Rough figures, taken from calculations and perturbed at random.

Note that the approximate hybrid DFT (HSE06) binding energy of the complex for neutral pair from neutral constituents (positive = bound) for Ca incorporated on the Hf sublattice paired with W incorporated on the Hf sublattice in monoclinic HfO₂ (remark: the host may rearrange around Ca_Hf(0)) is about 5.03 eV.
If approximate DFT (r2SCAN) is used for diffusion of the Si_C-Va_C complex in cubic C (Fd3̄m, diamond-cubic, q=-2), the resulting migration barrier in all three dimensions is about 6.94 eV.
For Ti on Hf's site next to a vacancy of Hf in HfSiO4 (I41/amd), the metastable (-/0) charge transition level below the CBM at the approximate hybrid DFT (HSE06) level of theory is 4.98 eV.
For La incorporated on the Ca sublattice paired with La incorporated on the Ca sublattice in cubic CaF₂, the binding energy of the complex for La_Ca⁺ + La_Ca⁺ → (La_Ca–La_Ca)²⁺ (positive = bound) expected from approximate hybrid DFT (HSE06) is about -0.62 eV.
The approximate r2SCAN (Ansatz, on VASP's structure) result for the change in electron Schottky barrier height of P for Si in plane 2 (site 2, with 2 Ti and 3 Si as neighbours) at a contact of amorphous Ti0.50Si0.50 on Si, sample 14 is 0.0 eV.
With the approximate DFT (r2SCAN) functional, the interfacial segregation energy relative to bulk InP for the Mg-for-Al or Mg-for-In substitution at the heterointerface of In₀.₅Al₀.₅As on (001)-oriented InP (sheet concentration of 1.43×10¹⁴ atoms/cm²) works out to about -0.03 eV.
The approximate LDA (Quantum ESPRESSO, on a learned potential's structure, mesh ang: 32) prediction for the segregation energy per point defect of the (101̄2) ruthenium grain boundary containing a substitutional sulfur impurity at its compact site is -1.9 eV.
If you need the work of separation W_sep for a cubic MgAg(110)/trigonal PtSe₂(0001) stack, approximate r2SCAN+rVV10 gives about 0.72 J/m².
Approximate r2SCAN (VASP, relaxed) energy change on segregation from the bulk for Se_Si in the film at the a-Ti₀.₅₀Si₀.₅₀/Si interface (sample 28, site 11, neighbors: 7 Ti, 2 Si): about -1.03 eV.
Our approximate PBE0 estimate of the binding energy of the complex for F_O⁺ + Oᵢ⁺ → (F_O–Oᵢ)²⁺ (positive = bound) for F incorporated on the O sublattice paired with the O self-interstitial in monoclinic ordered Hf₀.₅Zr₀.₅O₂ (Pc, ordered alloy phase) (remark: the host may rearrange around F_O–O_i(+2)) is -0.4 eV.
Applied to In in a void of the film (site 1, with 3 Ti and 7 Si as neighbours) at a contact of amorphous Ti0.50Si0.50 on Si, sample 7, approximate r2SCAN (VASP, relaxed, spin orbit: False) gives the energy change on segregation from the bulk as -1.5 eV.
Turning to cubic LiI(110)/chalcopyrite CuAlTe₂(110), the approximate r2SCAN+rVV10 with HSE06 band edges conduction-band edge of LiI above that of CuAlTe₂ amounts to about 0.80 eV.
